Surrogate-model predictions

surrogate HSE predicts that As on O's site next to interstitial O in α-Al2O3 (space group R-3c) (remark: shallow levels aren't counted) has a transition level (+5/+4) above Ev of 0.4 eV.
ML-HSE predicts that a Co interstitial defect complexed with a substitutional Au dopant in diamond cubic silicon has a complex binding energy (> 0 is attractive) for Au_{Si}^{×} + Co_{i}^{•} ⇌ (Au_{Si}–Co_{i})^{•} of 0.65 eV.